# Surrogate-model predictions for real and hypothetical materials (not simulated directly)

formula	space group	case	functional	remark	result
MoMn	#67	(1 0 0) face	ML-DFT (r2SCAN)	-	work function 3.94 eV
Si (111) covered by Ti2N (110), lattice match 3	-	-	ML-r²SCAN+rVV10	this method failed a lab check	work of separation per unit area 3.74 J m-2
Tb2FeCo2	#64	-	ML-DFT (r2SCAN)	-	bulk modulus 89 GPa
NiMn2S4	#227	(1 0 0) face	ML-DFT (r2SCAN)	-	surface formation energy 0.54 J m-2
Ni3Sn4/InAlP2 (110) metal-semiconductor junction	-	-	ML-DFT (r2SCAN)	-	interface energy per unit area 0.86 J m-2
SnTe (110) on top of CuGaS2 (101)	-	-	ML-r²SCAN+rVV10 with HSE06 band edges	-	valence band offset Ev(SnTe) − Ev(CuGaS2) 1.01 eV
TiRu2P3	#225	-	ML-DFT (r2SCAN)	-	plasma frequency ωp 3.51 eV
amorphous HfO2/largely disordered LuAl interface	-	-	ML-DFT (r2SCAN)	a learned potential made the glass	work of separation with slabs frozen at the interface geometry 3.75 J m-2